## Rh (111)/ML WSSe (S side down) junction
ML-r2SCAN+rVV10 with HSE06 band edges results
remark: this method failed a lab check
electron barrier: 0.80 eV

## NiH₁₄C₁₀O₄ (P-1, triclinic)
ML-HSE06 hybrid DFT results
predicted band gap: 3.97 eV

## amorphous 44.4TiO₂–38.6SiO₂–17Al₂O₃ (mol%)
ML-HSE06 hybrid DFT results
remark: a learned potential made the glass
predicted gap with tail states: 4.32 eV

## Cs3K5H8 (R-3m)
ML-r2SCAN+rVV10 results
energy of formation: -0.27 eV per atom

## bilayer NbTe₂Cl₂
ML-r2SCAN+rVV10 results
remark: this method failed a lab check
work of separation: 0.247 J/m²

## B20 F2 H22 I2 N8 O4 S2 (P-1, triclinic)
ML-HSE06 hybrid DFT results
predicted band gap: 4.04 eV

## Au1 Cr4 In1 S8 (F-43m, cubic)
ML-r2SCAN meta-GGA results
predicted band gap: 0.67 eV

## amorphous 82.7HfO₂–12.6ZrO₂–4.7La₂O₃ (mol%)
ML-r2SCAN+rVV10 results
remark: a learned potential made the glass
density: 8.70 g/cm³

## Si (I4₁/amd, tetragonal), isolated Se solute atom
ML-r2SCAN meta-GGA results
heat of solution from its element: 0.38 eV

## ZrGe2 on Cd2SeTe(001)
ML-r2SCAN meta-GGA results
interface energy: -0.21 J/m²

## CsCl-type NdHg (111)/cubic ZrO₂ (111)
ML-r2SCAN+rVV10 with HSE06 band edges results
remark: this method failed a lab check; 4f levels left out
electron barrier: 0.54 eV

## Ba3 O6 Pt1 Zn1 (R-3c, rhombohedral), N replacing O
ML-r2SCAN with HSE06 band edges results
remark: further charges may be stable
transition level above valence band (0/-1): 1.90 eV